These calculated values have been blurred a little, so none is exact.

In the approximate r2SCAN (Ansatz, relaxing) description of a Σ5 twist (100) grain boundary in Cu with S in hole 1 and S for its tight atom, the E_seg per defect is about -0.15 eV.
Entry for a Σ27(115) grain boundary in Cu with S at both interstitial site 1 and the loose substitutional site (2-fold supercell): approximate r2SCAN (Ansatz, on a learned potential's structure, coarse mesh) E_seg per defect = about -1.0 eV.
Our approximate r2SCAN (VASP, on a learned potential's structure, cutoff ev: 450, mesh ang: 32) estimate of the E_seg per defect for a Σ5 twist (100) grain boundary in Cu with S in hole 3 and C for its roomy atom and its tight atom taken out is -0.3 eV.
With approximate r2SCAN (VASP, on a learned potential's structure, coarse mesh), the E_seg per defect for a Σ9(221) copper bicrystal with a substitutional sulfur impurity at the small-volume boundary site is about -0.16 eV.
For reference, the approximate r2SCAN (VASP, on a learned potential's structure, coarse mesh) E_seg per defect for a Σ11(113) GB in Mo with interstitial B at site 1 is -3.7 eV.
We report the approximate LDA (VASP, on a learned potential's structure, mesh ang: 32) E_seg per defect for the Ir Σ7(123) GB with P and C interstitials at sites 2 and 3 respectively as about -1.13 eV.
Based on approximate HSE06 (Ansatz, on a learned potential's structure, coarse mesh), the E_seg per defect for a (11-24) grain boundary in Ru with C in hole 2 is estimated at -1.3 eV.
This section concerns a Σ7(123) grain boundary in W with H in hole 2, whose E_seg per defect in approximate r2SCAN (VASP, on a learned potential's structure, coarse mesh) is -0.9 eV.
This section concerns a Σ = 3 (112) boundary in molybdenum with S_Mo at the site of large free volume, whose E_seg per defect in approximate LDA (Quantum ESPRESSO, on a learned potential's structure, mesh ang: 32) is about -1.06 eV.
The approximate LDA (VASP, on a learned potential's structure, mesh ang: 48) result for the E_seg per defect of the N-decorated Σ3(112) GB in Mo (interstitial position 1) is -1.76 eV.
System: a (10-11) grain boundary in Ru with O in hole 1 and O in hole 2; functional: approximate r2SCAN (Ansatz, on a learned potential's structure, mesh ang: 32); E_seg per defect: -1.66 eV.
In the case of the S-decorated (11-21) grain boundary of Ru (interstitial site no. 1), the E_seg per defect from approximate r2SCAN is about -1.18 eV.
Q: What is the approximate r2SCAN (VASP, on a learned potential's structure, grain ang: 15, mesh ang: 45, relaxed ang: 10) E_seg per defect for a (10-13) GB in Ru with C occupying interstitial site 1 and S substituting for Ru at the expanded site? A: about -1.26 eV.
